Estimates for ideal, clean interfaces

- cubic indium phosphide (100)/tetragonal copper zinc germanium sulfide (001): ML-estimated r2SCAN+rVV10 work of separation 0.9 J/m²
- F-43m GaP(111)A on R-3m Sb2Te3(0001): ML-estimated r2SCAN+rVV10 work of separation 0.4 J/m²
- fcc cobalt(111)/rhombohedral potassium bromate (11-20): ML-estimated r2SCAN+rVV10 (remark: this method failed a lab check: work of separation) work of separation 3.5 J/m²
- Pm-3m VTc(100) on F-43m SiC(110): ML-estimated r2SCAN+rVV10 (remark: this method failed a lab check: work of separation) work of separation 4.8 J/m²